Neural-network predictions

Hf3Ta3Nb4W8 (space group P-1) by ML-r²SCAN => colour CIELAB (L*) 78.9
W3Fe2 (space group P4/mmm) by ML-r²SCAN => colour CIELAB (L*) 80.3